Surrogate-model predictions

When P6/mmm CoSn(10-10) on Fm-3m CoSi2(111) is calculated with ML-predicted r²SCAN+rVV10, the work of separation is 2.73 J/m².

When a cubic YIr$_2$ (111)/rhombohedral MoS$_2$ (0001) stack is calculated with ML-predicted r²SCAN+rVV10 (remark: this method failed a lab check: work of separation), the work of separation is 1.89 J/m².

We ran ML-predicted r²SCAN+rVV10 on La(111) on B-ended ScB2(0001) (aluminium diboride structure) (remark: this method has passed no lab check, and failed one on pairs that react) and found that its work of separation is 4.64 J/m².

When a cubic PdCu$_3$ (111)/cubic MgPd (111) stack is calculated with ML-predicted r²SCAN+rVV10, the work of separation is 2.9 J/m².

When a cubic MgPd (110)/hexagonal Ta$_2$GaC (0001) stack is calculated with ML-predicted r²SCAN+rVV10, the work of separation is 3.49 J/m².

We ran ML-predicted r²SCAN+rVV10 on a fcc Pd (100)/orthorhombic CaZrO$_3$ (100) stack (remark: this method failed a lab check: work of separation) and found that its work of separation is 1.59 J/m².

When a tetragonal PtS (110)/wurtz-stannite Cu$_2$ZnSiS$_4$ (010) stack is calculated with ML-predicted r²SCAN+rVV10, the work of separation is 0.7 J/m².

We ran ML-predicted r²SCAN+rVV10 on a cubic SrPd$_2$ (111)/fcc Cu (111) stack and found that its work of separation is 2.16 J/m².

When an α-Ti$_3$SiC$_2$ (0001)/CsCl-type YbIn (111) stack is calculated with ML-predicted r²SCAN+rVV10, the work of separation is 3.01 J/m².

When Im-3m V(111) on Fm-3m Co(111) is calculated with ML-predicted r²SCAN+rVV10, the work of separation is 4.68 J/m².

When a cubic ScS (100)/trigonal La$_2$O$_3$ (01$\bar{1}$1) stack is calculated with ML-predicted r²SCAN+rVV10 (remark: this method failed a lab check: work of separation), the work of separation is 1.09 J/m².

When a trigonal ZrTe$_2$ (0001)/trigonal SrZn$_2$P$_2$ (0001) stack is calculated with ML-predicted r²SCAN+rVV10 (remark: this method failed a lab check: work of separation), the work of separation is 0.59 J/m².

When a tetragonal Zr$_2$Ni (110)/fcc Au (111) stack is calculated with ML-predicted r²SCAN+rVV10, the work of separation is 3.79 J/m².

When a cubic AlP (111)B/InSe (0001) [P6$_3$/mmc] stack is calculated with ML-predicted r²SCAN+rVV10, the work of separation is 0.26 J/m².

We ran ML-predicted r²SCAN+rVV10 on a cubic Rb$_2$Se (111)/orthorhombic Ta$_3$N$_5$ (110) stack and found that its work of separation is 0.61 J/m².

We ran ML-predicted r²SCAN+rVV10 on a hexagonal TaSi$_2$ (10$\bar{1}$0)/hexagonal TiSe (10$\bar{1}$0) stack and found that its work of separation is 1.77 J/m².

We ran ML-predicted r²SCAN+rVV10 on a rhombohedral MoB$_2$ (10$\bar{1}$4)/hexagonal Ti (0001) stack and found that its work of separation is 5.69 J/m².

When a hexagonal PtSn (10$\bar{1}$0)/orthorhombic Pt$_2$Ge$_3$ (001) stack is calculated with ML-predicted r²SCAN+rVV10, the work of separation is 1.86 J/m².

When a cubic SrO (100)/monoclinic HfZrO$_4$ (001) [ferroelectric hafnia (100)] stack is calculated with ML-predicted r²SCAN+rVV10, the work of separation is 1.41 J/m².

We ran ML-predicted r²SCAN+rVV10 on Pm-3m ScRh3(100) on Pca21 PtGeSe(010) (remark: this method failed a lab check: work of separation) and found that its work of separation is 2.58 J/m².

We ran ML-predicted r²SCAN+rVV10 on a tetragonal Ti$_4$O$_5$ (100)/tetragonal BaTiO$_3$ (100) stack (remark: this method failed a lab check: work of separation) and found that its work of separation is 2.26 J/m².

We ran ML-predicted r²SCAN+rVV10 on Zn (0001) in contact with LaInO$_3$ (001) (remark: this method failed a lab check: a work of adhesion's change between two substrates) and found that its work of separation is 0.93 J/m².

When Fm-3m ScSb(100) on I-4 ZnIn2Se4(100) is calculated with ML-predicted r²SCAN+rVV10 (remark: this method failed a lab check: work of separation), the work of separation is 0.45 J/m².

When Hf(0001) on N-ended Ta2N(11−21) (ε-Fe2N structure) is calculated with ML-predicted r²SCAN+rVV10 (remark: this method has passed no lab check, and failed one on pairs that react), the work of separation is 4.47 J/m².

We ran ML-predicted r²SCAN+rVV10 on a fcc Pt (100)/sodalite-type Ca$_4$Al$_6$O$_{13}$ (100) stack (remark: this method failed a lab check: work of separation) and found that its work of separation is 1.02 J/m².

We ran ML-predicted r²SCAN+rVV10 on an orthorhombic Nb$_5$B$_6$ (010)/Mn5Si3-type Y$_5$Si$_3$ (10$\bar{1}$0) stack and found that its work of separation is 3.4 J/m².

We ran ML-predicted r²SCAN+rVV10 on a tetragonal Ti$_5$Se$_4$ (110)/zircon-type TaBO$_4$ (110) stack (remark: this method failed a lab check: work of separation) and found that its work of separation is 0.78 J/m².

When a cubic TiRu (111)/ZrSi2-type HfGe$_2$ (010) stack is calculated with ML-predicted r²SCAN+rVV10, the work of separation is 4.24 J/m².

We ran ML-predicted r²SCAN+rVV10 on a body-centered tetragonal In (101)/cubic PbSe (100) stack (remark: this method failed a lab check: work of separation) and found that its work of separation is 0.61 J/m².

When P63/mmc MoTe2(0001) on P-3m1 SrMg2Sb2(0001) is calculated with ML-predicted r²SCAN+rVV10, the work of separation is 0.37 J/m².

We ran ML-predicted r²SCAN+rVV10 on a FeB-type ZrGe (110)/perovskite NdRhO$_3$ (100) stack (remark: this method failed a lab check: work of separation) and found that its work of separation is 3.49 J/m².

We ran ML-predicted r²SCAN+rVV10 on a cubic LaSb (100)/cubic GaP (110) stack (remark: this method failed a lab check: work of separation) and found that its work of separation is 0.72 J/m².